Calculated results with some random noise added

Task: estimate the approximate HSE06 result for P substituting for Si next to P replacing a Si atom in beta-Si3N4.
Answer: energy of the 0/-2 transition above the valence band top 4.87 eV

Task: estimate the approximate HSE06 result for B on the Ge sublattice and an extra F atom between lattice sites on neighbouring sites in zinc-blende SiGe (space group F-43m) (an ordered alloy) (remark: B_Ge–F_i(0) can rearrange into a lower defect; B_Ge–F_i can rearrange into a lower defect).
Answer: transition level above valence band (0/-2) 0.72 eV